{"formula": "monoclinic PdTa2O7 (palladium tantalum oxide)", "sg": "P2_1/c", "case": "titanium dopant on a tantalum site (Ti_Ta)", "xc": "ML-r2SCAN with HSE06 band edges", "remark": "further charges may be stable", "(+/0) donor level above the valence band [eV]": 0.46}
{"formula": "monoclinic Y7Sc9ZnSe25 (yttrium scandium zinc selenide)", "sg": "P2_1/m", "xc": "ML-r2SCAN+rVV10", "estimated band gap Eg [eV]": 1.02}